Surrogate-model predictions

tetragonal Sn(110) on B1 LiH(100) by ML-estimated r2SCAN+rVV10 (remark: this method failed a lab check: work of separation) → ideal work of separation 0.4 J/m²
Be(0001) on rhombohedral trifluoride-type AlF3(10−10) by ML-estimated r2SCAN+rVV10 (remark: this method failed a lab check: a work of adhesion's change between two substrates) → ideal work of separation 0.5 J/m²
Ag(111) on NaCl(110) (rock salt structure) by ML-estimated r2SCAN+rVV10 (remark: this method failed a lab check: a work of adhesion's change between two substrates) → ideal work of separation 0.5 J/m²